# Predictions of a model fitted to DFT (not simulated directly)

ML-r²SCAN run on a-Al₂O₃–PtAl interface (remark: a learned potential made the glass) finished: unrelaxed W_sep = 1.73 J/m2
ML-r²SCAN run on Nb3Be on amorphous ZrO2 (remark: a learned potential made the glass) finished: unrelaxed W_sep = 3.38 J/m2
ML-r²SCAN run on a-HfSiO₄–crystalline Nb₃Al interface, interfacial oxygen 4.5 nm⁻² (remark: a learned potential made the glass) finished: unrelaxed W_sep = 1.69 J/m2
ML-r²SCAN run on a-HfO₂–V₃Bi interface, interfacial oxygen 4.5 nm⁻² (remark: a learned potential made the glass) finished: unrelaxed W_sep = 2.27 J/m2
ML-r²SCAN run on a-SiO₂–NbPt interface (remark: a learned potential made the glass) finished: unrelaxed W_sep = 1.30 J/m2
ML-r²SCAN run on a-HfO₂–largely disordered Hf₃Be interface (remark: a learned potential made the glass) finished: unrelaxed W_sep = 4.13 J/m2
ML-r²SCAN run on a-Al₂O₃–crystalline Hf₃ZrC₄ interface (remark: a learned potential made the glass) finished: unrelaxed W_sep = 1.49 J/m2
ML-r²SCAN run on Mg3Cu on amorphous HfO2 (remark: a learned potential made the glass) finished: unrelaxed W_sep = 1.86 J/m2
ML-r²SCAN run on a-HfO₂–Al₃Cu interface (remark: a learned potential made the glass) finished: unrelaxed W_sep = 1.97 J/m2
ML-r²SCAN run on a-Al₂O₃–largely disordered AlPt interface (remark: a learned potential made the glass) finished: unrelaxed W_sep = 2.19 J/m2
ML-r²SCAN run on a-ZrO₂–crystalline Nb₃ZrN₄ interface, interfacial oxygen 2 nm⁻² (remark: a learned potential made the glass) finished: unrelaxed W_sep = 4.15 J/m2
ML-r²SCAN run on crystalline NbZr on amorphous Al2O3 (remark: a learned potential made the glass) finished: unrelaxed W_sep = 3.66 J/m2